WSiC2 (space group P63/mmc) by ML-DFT (r2SCAN) -> Drude plasma energy ħΩ_p 2.22 eV